Estimates from a network trained on simulations.

Calculations on LiCrFe2SiO6 (Pc) (temperature: 300 K) with ML-r²SCAN+U yield a κ_lat without phonon-isotope scattering of 9.0 W m-1 K-1.
With ML-HSE06 with spin–orbit coupling, we obtain for the In0.125Ga0.875As0.625Sb0.375–InP heterointerface, (001) orientation, at the in-plane lattice constant of InP (remark: this method failed a lab check) a conduction-band offset (InP minus In0.125Ga0.875As0.625Sb0.375) of 0.01 eV.
Calculations on an amorphous SiO2/HfO2 stack with an oxide layer whose cations are 50% actinium and 50% samarium with ML-r2SCAN (remark: a learned potential made the glass; this method failed a lab check; the HfO2 is largely crystalline) yield a ΔV_th of -0.558 V.
Calculations on 6H-SiC(000-1) contacted by TaPd2 with ML-r2SCAN yield an interfacial energy γ of 1.55 J/m².
Calculations on Pm-3m ScAl3(111) on Fm-3m NaBr(100), fit 3 with ML-r²SCAN+rVV10 with HSE06 band edges (remark: this method failed a lab check) yield a Schottky barrier Φ_n of 1.91 eV.
Calculations on cubic CdSe(111)A on a tetragonal CuGaS2(101) substrate with ML-r²SCAN+rVV10 with HSE06 band edges yield a valence-band offset (CdSe minus CuGaS2) of -0.28 eV.
With ML-r2SCAN, we obtain for CoZnSn (Pnma) an unscreened plasma frequency of 2.99 eV.
With ML-r²SCAN with HSE06 band edges, we obtain for Li incorporated on the Mg sublattice in SrMgP3O2N5 (P2_1/c) (remark: further charges may be stable) an acceptor ionization energy (0/-) of 1.02 eV.
Calculations on Cu(111) on Ga2O3(01−12) (corundum structure) with ML-r²SCAN+rVV10 with HSE06 band edges yield a Schottky barrier Φ_n of 1.43 eV.
Calculations on TlC3H2S (P-1) with ML-r2SCAN yield a modulus of rigidity (G) of 8.0 GPa.
With ML-r²SCAN+rVV10 on a learned potential's paths, we obtain for interstitial Bi (Bi_i) diffusion in AgBi3 (Cmce) (path: the easiest) an E_mig of 0.09 eV.
Calculations on C6H14N2O10 (P-1) with ML-r²SCAN+rVV10 yield a CBM effective mass of 6.0 m_e.
With ML-r2SCAN, we obtain for Rb3Sc(VS4)2 (P-3m1) a total (electronic + ionic) dielectric constant of 12.6.
Calculations on EuPtCl6 (C2/c) with ML-HSE06 yield a predicted energy band gap of 1.22 eV.
With ML-HSEsol, we obtain for La15Cr8SbO48 (Cm) a predicted energy band gap of 2.52 eV.
Calculations on PtAg8 (I4/mmm) with ML-r2SCAN yield an unscreened plasma frequency of 6.84 eV.
With ML-r2SCAN, we obtain for SbAlC2 (Pna21) a direction-averaged coefficient of linear thermal expansion (CLTE) at 300 K of 3.5 ppm/°C.
With ML-r2SCAN, we obtain for Ga2AsP(110) contacted by Zr5Ge3 an interfacial energy γ of 0.21 J/m².
Calculations on a neutral vacancy on the N sublattice in Ti3SnN2 (P6_3/mmc) (under nitrogen-rich conditions) with ML-r2SCAN yield a formation energy E_f of 3.32 eV.
With ML-r2SCAN, we obtain for Ba2CdSe3 (Pnma) (remark: without LO-TO splitting) a highest Γ-point phonon frequency of 191 cm⁻¹.
Calculations on Sr2Si5N8 (Cc) (temperature: 300) with ML-r2SCAN yield a lattice contribution to the thermal conductivity at 300 K (directional average, single isotope per element, r2SCAN + BTE) of 9.5 W m-1 K-1.
Calculations on Ga(SO4)Cl (C2/c) with ML-r2SCAN yield a total (electronic + ionic) dielectric constant of 7.0.
Calculations on a film of crystalline W3IrC4 on HfO2, interfacial oxygen 2 nm⁻² with ML-r2SCAN (remark: a learned potential made the glass) yield an unrelaxed work of separation of 2.82 J/m².
Calculations on the Mg_Y–Y_Mg double antisite in YMg (Cmcm) (charge: 0) with ML-r2SCAN yield an energy required to interchange two atoms on nearby lattice sites of 0.85 eV.
With ML-r2SCAN, we obtain for CaSr4Sc10Zr10Sb10S5 (I4/m) a compression modulus of 77 GPa.
With ML-HSE06, we obtain for Ca2Ag2NiO2Se2 (I4/mmm) a high-frequency relative permittivity of 6.55.
With ML-r2SCAN, we obtain for LaIr4Sn6 (I-42m) a modulus of rigidity (G) of 62 GPa.
Calculations on GaSnAsO6 (P-31c) with ML-r²SCAN+U and HSE06 yield a total (electronic + ionic) dielectric constant of 12.6.
Calculations on tetragonal YSi2(103) on cubic BAs(110) with ML-r²SCAN+rVV10 with HSE06 band edges (remark: this method failed a lab check) yield a Schottky barrier Φ_n of 1.40 eV.
With ML-r²SCAN+rVV10, we obtain for Ca(AsF6)2 (Pmma) an enthalpy of formation of -2.73 eV atom⁻¹.
With ML-r2SCAN, we obtain for Ca6Pd3PtO12 (P-1) a hole eff. mass of 4.8 m_e.
Calculations on a neutral vacancy on the Al sublattice in Lu17TaAl7TcO40 (P1) (under aluminum-rich conditions) with ML-r2SCAN yield a formation energy E_f of 4.66 eV.